Machine-learning estimates, not calculations

estimated HSE06 gives lithium replacing hafnium next to carbon in an interstitial position in hafnium(IV) oxide (space group Pca2_1) (remark: shallow levels aren't counted) a transition level above valence band (+3/+1) of 0.8 eV.
ML-estimated HSE06 predicts that Mg on Mo's site next to Sr on Mo's site in 2H-MoS2 (space group P63/mmc) (remark: shallow levels aren't counted) has a transition level above valence band (-1/-2) of 0.79 eV.
estimated HSE06 gives arsenic replacing aluminum next to nitrogen on the aluminum site in wurtzite aluminium nitride a binding energy (positive if they attract) (As_Al(-1) + N_Al(-3) → As_Al–N_Al(-4)) of 1.73 eV.
ML-HSE06 gives arsenic replacing silicon next to gallium replacing carbon in 4H-carborundum (remark: shallow levels aren't counted) a transition level above valence band (+1/0) of 0.72 eV.
ML-estimated HSE06 predicts that arsenic replacing zirconium next to silicon replacing zirconium in m-zirconium(IV) oxide (remark: shallow levels aren't counted) has a transition level above valence band (+2/+1) of 0.63 eV.
surrogate HSE06 gives phosphorus on the indium site next to iron in an interstitial position in cubic indium monophosphide (space group F-43m) (remark: shallow levels aren't counted) a transition level above valence band (+3/+2) of 0.1 eV.
ML-r2SCAN gives cobalt-vacancy-assisted migration of cobalt-site carbon in fluorite-type cobalt disilicide (space group Fm-3m) a migration barrier of 3.13 eV.
estimated HSE06 predicts that carbon replacing silicon next to vanadium in an interstitial position in β-trisilicon tetranitride has a binding energy (positive if they attract) (C_Si(-2) + vanadium_i(-1) → C_Si–vanadium_i(-3)) of 3.54 eV.